Machine-learning estimates, not calculations

CuAu(101) on SiO2(0001) (quartz structure); surrogate r2SCAN+rVV10 (remark: this method failed a lab check: a work of adhesion's change between two substrates); work of separation W_sep 0.38 J/m²